Machine-learning estimates, not calculations

MgCu₂(100) (Fd3̄m)/Nb₄N₅(001) (I4/m) was studied in ML-predicted r2SCAN+rVV10, where its work of separation equals 2.21 J m-2. Within ML-predicted r2SCAN+rVV10, Hf₅Ge₃(101̄0) (P6₃/mcm)/HfGeTe₄(010) (Cmc2₁) (remark: this method failed a lab check: work of separation) is found to have a work of separation of 1.76 J m-2. Ba₂BiSbO₆(011̄2) (R3̄)/LaN(100) (Fm3̄m) was studied in ML-predicted r2SCAN+rVV10, where its work of separation equals 0.62 J m-2. Pm-3m TiTc(110) on I4/mmm TiH2(112) was studied in ML-predicted r2SCAN+rVV10, where its work of separation equals 3.86 J m-2.